Estimates, from a fitted model

# ML-estimated band gap E_g [electron-volts]; ML-estimated formation enthalpy [eV/atom]; ML-estimated melting point [kelvins]; ML-estimated relative permittivity; ML-estimated bulk modulus [GPa]
Sc2Ga(VO4)3 | 3.10 -2.79 1600 14.4 140
Ba3AsS4Cl | 2.90 -1.90 1400 11.4 36
Ge0.99Sn0.01S | 1.58 -0.36 880 20.8 37
Te2SO5 | 3.36 -1.12 730 14.9 35
Eu4Mg3H14 | 1.91 -0.54 1000 11.6 42
AlSe0.99Te0.01 | 2.34 -0.95 1400 8.7 30
Al0.52Ga0.48As0.56Sb0.44 | 1.42 -0.38 1200 12.9 67
CdCs2Ge3Te8 (space group P212121) | 1.14 -0.46 810 10.9 14
Rb2GdI5 | 3.33 -1.66 870 6.6 12
La2Ga0.33SbS4.5Se0.5 | 1.77 -1.66 1400 23.2 53
Cu1.8Se0.01S0.99 | 2.26 -0.25 1200 13.5 80
Ba1.84Se0.16AlSi3 (space group Fddd) | 0.66 -0.57 1400 18.4 44
SrBi2O4 | 3.06 -1.82 1200 18.2 26
RbAuI2.97Br0.03 | 1.06 -0.71 710 10.6 14
Ni3Mo1.8Cr0.2O9 | 2.18 -1.69 1500 9.4 120
Li2VB3Se8 (space group P-1) | 1.24 -0.60 900 9.4 26
EuS2.1Te0.9Zr | 0.92 -1.89 1700 24.7 54
Cs2Ba2Ni3Se2S4 | 0.95 -1.27 1300 10.8 31
GaAgHg2S4 (space group I-42m) | 1.31 -0.42 1100 15.8 57
Ga1.52Sb0.48Te0.06 | 0.79 -0.11 600 32.2 51
Br3C2CuN | 2.55 0.01 430 4.67 11
Yb2ZnS4 | 2.57 -1.81 1700 11.7 73
AsZn2N3 (space group Cmc21) | 2.85 -0.19 1500 10.1 160
RbBiP2Te6 | 0.73 -0.27 760 22.1 20